Zr₃O₃N₂ (Cmcm, no. 63), 300 K | ML-DFT-r2SCAN | phononic part of the thermal conductivity 14.9 W/(m·K)
Mo₂NiO₆F₂ (P3̄, no. 147), 300 K | ML-r2SCAN+U+rVV10 | phononic part of the thermal conductivity 3.48 W/(m·K)
Ba₄TeS₃ (Cmmm, no. 65), 300 K | ML-r2SCAN+rVV10 | phononic part of the thermal conductivity 3.26 W/(m·K)
LaRaF₅ (I4̄m2, no. 119), 300 K | ML-DFT-r2SCAN | phononic part of the thermal conductivity 1.99 W/(m·K)
BeV₂SiSe₄ (I4̄2m, no. 121), 300 K | ML-DFT-r2SCAN | phononic part of the thermal conductivity 14.6 W/(m·K)
Bi₄MgZnO₈ (R3m, no. 160), 300 K | ML-r2SCAN+U | phononic part of the thermal conductivity 2.14 W/(m·K)
Al₂CdTeS₃ (P1, no. 1), 300 K | ML-r2SCAN+rVV10 | phononic part of the thermal conductivity 5.2 W/(m·K)
GaSrBaGeN (P2₁/m, no. 11), 300 K | ML-r2SCAN+rVV10 | phononic part of the thermal conductivity 3.22 W/(m·K)
NbBeCsSe₄ (I4̄, no. 82), 300 K | ML-r2SCAN+rVV10 | phononic part of the thermal conductivity 0.84 W/(m·K)
IrCoSrO₆ (P312, no. 149), 300 K | ML-r2SCAN+U | phononic part of the thermal conductivity 5.7 W/(m·K)
AcAlCr2B4O12 (P-1), at 300 K | ML-r2SCAN+U | phononic part of the thermal conductivity 9.5 W/(m·K)
ReBaO₃ (P6₃/mmc, no. 194), 300 K | ML-DFT-r2SCAN | phononic part of the thermal conductivity 5.9 W/(m·K)
Ca₂SrGeS₄ (P3m1, no. 156), 300 K | ML-r2SCAN+rVV10 | phononic part of the thermal conductivity 2.24 W/(m·K)
AuNa₅O₄ (C2/m, no. 12), 300 K | ML-DFT-r2SCAN | phononic part of the thermal conductivity 7.1 W/(m·K)
Pd₃BiAgCaS₉ (I4̄, no. 82), 300 K | ML-r2SCAN+rVV10 | phononic part of the thermal conductivity 1.01 W/(m·K)
zinc selenite (ZnSeO₃) (Pnma, no. 62), 300 K | ML-DFT-r2SCAN | phononic part of the thermal conductivity 2.13 W/(m·K)